compound  space group  system  theory  change of the net moment by a vacancy [μB]
Ti₃SnO₂  P6₃/mmc  neutral vacancy on the O sublattice  ML-r²SCAN  0.009
Ag₂₁Cu₃Y₇BO₃₂  R3  neutral vacancy on the O sublattice  ML-r²SCAN  0.001